According to ML-DFT-r2SCAN, CrInGa2Se6 (C2/c) has an effective hole mass of 1.02 mₑ.
According to ML-r²SCAN+U+rVV10, TlMnRbBr6 (P312) has a predicted band-gap energy of 1.08 eV.
According to ML-HSE06 on a learned potential's paths, diffusion of interstitial F in FrAlF4·2H2O (C2/c) (ion charge: -1, path: the easiest) has an activation barrier for hopping of 0.20 eV.
According to ML-DFT-HSE06, amorphous As35Si13Se52 (remark: a learned potential made the glass) has a predicted bandgap energy with band tails omitted of 2.36 eV.